According to ML-HSE06 hybrid DFT, Si on Ga's site in Sc2GaSbN4 (Pmn21) (remark: further charges may be stable) has a (+1/0) CTL above the VBM of 2.2 eV.
According to ML-r²SCAN with HSE06 band edges, Ge on the C site (GeC) in GeC (F-43m) (remark: further charges may be stable) has a (+1/0) CTL above the VBM of 0.3 eV.